MoFe2Si12 (Pbcn) was studied in ML-DFT (r2SCAN), where its non-SOC r2SCAN band gap equals 0.24 eV. KTaF6 (R-3) was studied in ML-DFT (r2SCAN), where its non-SOC r2SCAN band gap equals 7.13 eV. C20H14CuN10O14S4 (P-1) was studied in ML-DFT (r2SCAN), where its non-SOC r2SCAN band gap equals 1.39 eV. CsBe$_2$Br$_5$ (No. 5) was studied in ML-DFT (r2SCAN), where its non-SOC r2SCAN band gap equals 5.61 eV. Within ML-DFT (r2SCAN), Tl$_2$Pt$_3$SnSe$_6$ (No. 164) is found to have a non-SOC r2SCAN band gap of 0.71 eV. Within ML-DFT (r2SCAN), CsMg$_4$Sb$_2$As (No. 123) is found to have a non-SOC r2SCAN band gap of 1.26 eV. Within ML-DFT (r2SCAN), Na8CeGe6O18 (R-3m) is found to have a non-SOC r2SCAN band gap of 2.55 eV. Within ML-DFT (r2SCAN), Bi3AsO3 (R-3) is found to have a non-SOC r2SCAN band gap of 0.73 eV. In$_2$Te$_5$ (No. 12) was studied in ML-DFT (r2SCAN), where its non-SOC r2SCAN band gap equals 0.89 eV. Within ML-DFT (r2SCAN), SrRuO$_4$ (No. 14) is found to have a non-SOC r2SCAN band gap of 1.14 eV. Within ML-DFT (r2SCAN), Fr$_2$Rb$_6$Na$_3$TlBr$_{12}$ (No. 62) is found to have a non-SOC r2SCAN band gap of 4.19 eV. AgSeF$_5$ (No. 62) was studied in ML-DFT (r2SCAN), where its non-SOC r2SCAN band gap equals 3.84 eV. CuCl$_2$ (No. 58) was studied in ML-DFT (r2SCAN), where its non-SOC r2SCAN band gap equals 0.84 eV. RbNaZrSe3 (C2/c) was studied in ML-DFT (r2SCAN), where its non-SOC r2SCAN band gap equals 1.80 eV. Within ML-DFT (r2SCAN), K$_2$Na$_2$ThSe$_4$ (No. 12) is found to have a non-SOC r2SCAN band gap of 2.61 eV. Ba3Na3Sc3In4Fe2O18 (C2/c) was studied in ML-DFT (r2SCAN), where its non-SOC r2SCAN band gap equals 2.37 eV.